Crystal; Functional; Remark; Result
AlAs1−xPx (x = 0.75)/ZnSe heterostructure, pseudomorphic on Zn0.125Cd0.875Se(001); ML-HSE06 + spin-orbit coupling; this method failed a lab check; ΔE_c (ZnSe relative to AlAs0.25P0.75) 0.11 eV
Si1−xGex (x = 0.75)/ZnS1−xSex (x = 0.875) heterostructure, pseudomorphic on GaAs0.5P0.5(110); ML-HSE06 + spin-orbit coupling; this method failed a lab check; ΔE_c (ZnS0.125Se0.875 relative to Si0.25Ge0.75) 0.14 eV
GaAs/Cd0.125Mg0.875S0.875Te0.125 on In0.3125Ga0.6875P(001); ML-HSE06 + spin-orbit coupling; this method failed a lab check; ΔE_c (Cd0.125Mg0.875S0.875Te0.125 relative to GaAs) 0.22 eV
In0.0625Al0.0625Ga0.875P/In0.6875Ga0.3125As0.125P0.875 heterostructure, pseudomorphic on InAs0.3125P0.6875(001); ML-HSE06 + spin-orbit coupling; this method failed a lab check; ΔE_c (In0.6875Ga0.3125As0.125P0.875 relative to In0.0625Al0.0625Ga0.875P) -0.04 eV
Ge/AlAs1−xPx (x = 0.25) heterostructure, pseudomorphic on GaAs(001); ML-HSE06 + spin-orbit coupling; this method failed a lab check; ΔE_c (AlAs0.75P0.25 relative to Ge) -0.14 eV
AlxGa1−xAs (x = 0.5625)/AlAs0.4375P0.375Sb0.1875 heterostructure, pseudomorphic on GaP(001); ML-HSE06 + spin-orbit coupling; this method failed a lab check; ΔE_c (AlAs0.4375P0.375Sb0.1875 relative to Al0.5625Ga0.4375As) -0.37 eV
Si1−xGex (x = 0.53125)/AlxGa1−xP (x = 0.5) heterostructure, pseudomorphic on Ge(001); ML-HSE06 + spin-orbit coupling; this method failed a lab check; ΔE_c (Al0.5Ga0.5P relative to Si0.46875Ge0.53125) 0.05 eV
Al0.125Ga0.875As0.75Sb0.25/Si heterostructure, pseudomorphic on Si0.5Ge0.5(001); ML-HSE06 + spin-orbit coupling; this method failed a lab check; ΔE_c (Si relative to Al0.125Ga0.875As0.75Sb0.25) -0.65 eV
AlxGa1−xAs (x = 0.0625)/In0.5625Al0.1875Ga0.25P heterostructure, pseudomorphic on GaAs(001); ML-HSE06 + spin-orbit coupling; this method failed a lab check; ΔE_c (In0.5625Al0.1875Ga0.25P relative to Al0.0625Ga0.9375As) 0.21 eV
Zn0.8125Cd0.0625Mg0.125Te/Al0.25Ga0.75As0.5Sb0.5 heterostructure, pseudomorphic on AlAs0.875Sb0.125(001); ML-HSE06 + spin-orbit coupling; this method failed a lab check; ΔE_c (Al0.25Ga0.75As0.5Sb0.5 relative to Zn0.8125Cd0.0625Mg0.125Te) -0.28 eV
InxGa1−xAs (x = 0.3125)/AlxGa1−xAs (x = 0.375) heterostructure, pseudomorphic on In0.375Al0.625As(001); ML-HSE06 + spin-orbit coupling; this method failed a lab check; ΔE_c (Al0.375Ga0.625As relative to In0.3125Ga0.6875As) 0.55 eV
ZnxCd1−xSe (x = 0.25)/Cd0.125Mg0.875Se0.4375Te0.5625 heterostructure, pseudomorphic on MgS0.3125Se0.6875(001); ML-HSE06 + spin-orbit coupling; this method failed a lab check; ΔE_c (Cd0.125Mg0.875Se0.4375Te0.5625 relative to Zn0.25Cd0.75Se) 1.15 eV
AlxGa1−xAs (x = 0.1875)/InP heterostructure, pseudomorphic on GaAs(110); ML-HSE06 + spin-orbit coupling; this method failed a lab check; ΔE_c (InP relative to Al0.1875Ga0.8125As) -0.25 eV
In0.625Al0.375As0.75P0.25/Al0.5Ga0.5As0.8125Sb0.1875 heterostructure, pseudomorphic on Cd0.375Mg0.625Se(001); ML-HSE06 + spin-orbit coupling; this method failed a lab check; ΔE_c (Al0.5Ga0.5As0.8125Sb0.1875 relative to In0.625Al0.375As0.75P0.25) 0.30 eV
ZnS0.1875Se0.4375Te0.375/In0.1875Ga0.8125P on GaAs(001); ML-HSE06 + spin-orbit coupling; this method failed a lab check; ΔE_c (In0.1875Ga0.8125P relative to ZnS0.1875Se0.4375Te0.375) -0.05 eV
GaP/GaAs heterostructure, pseudomorphic on GaAs(001); ML-HSE06 + spin-orbit coupling; this method failed a lab check; ΔE_c (GaAs relative to GaP) -0.01 eV
Hg0.0625Mg0.9375S0.875Se0.125/In0.125Al0.25Ga0.625As heterostructure, pseudomorphic on GaAs(110); ML-HSE06 + spin-orbit coupling; this method failed a lab check; ΔE_c (In0.125Al0.25Ga0.625As relative to Hg0.0625Mg0.9375S0.875Se0.125) -0.01 eV
GaAs/ZnxCd1−xSe (x = 0.625) heterostructure, pseudomorphic on InP(110); ML-HSE06 + spin-orbit coupling; this method failed a lab check; ΔE_c (Zn0.625Cd0.375Se relative to GaAs) 0.19 eV
HgxCd1−xSe (x = 0.375)/Si1−xGex (x = 0.15625) heterostructure, pseudomorphic on Ge(001); ML-HSE06 + spin-orbit coupling; this method failed a lab check; ΔE_c (Si0.84375Ge0.15625 relative to Hg0.375Cd0.625Se) 0.39 eV
Si1−xGex (x = 0.65625)/Al0.6875Ga0.3125As0.5625P0.4375 heterostructure, pseudomorphic on Si(001); ML-HSE06 + spin-orbit coupling; this method failed a lab check; ΔE_c (Al0.6875Ga0.3125As0.5625P0.4375 relative to Si0.34375Ge0.65625) -0.04 eV
In0.6875Ga0.3125As0.625P0.375/Al0.1875Ga0.8125As0.75Sb0.25 on InP(001); ML-HSE06 + spin-orbit coupling; this method failed a lab check; ΔE_c (Al0.1875Ga0.8125As0.75Sb0.25 relative to In0.6875Ga0.3125As0.625P0.375) 0.36 eV
Si0.90625Ge0.09375/Si0.84375Ge0.15625 on Si(001); ML-HSE06 + spin-orbit coupling; this method failed a lab check; ΔE_c (Si0.84375Ge0.15625 relative to Si0.90625Ge0.09375) 0.02 eV
GaP1−xSbx (x = 0.6875)/In0.875Al0.125As0.1875P0.8125 heterostructure, pseudomorphic on InAs(001); ML-HSE06 + spin-orbit coupling; this method failed a lab check; ΔE_c (In0.875Al0.125As0.1875P0.8125 relative to GaP0.3125Sb0.6875) -0.15 eV
Si0.6875Ge0.1875Sn0.125/Si1−xGex (x = 0.875) heterostructure, pseudomorphic on Si(001); ML-HSE06 + spin-orbit coupling; this method failed a lab check; ΔE_c (Si0.125Ge0.875 relative to Si0.6875Ge0.1875Sn0.125) 0.30 eV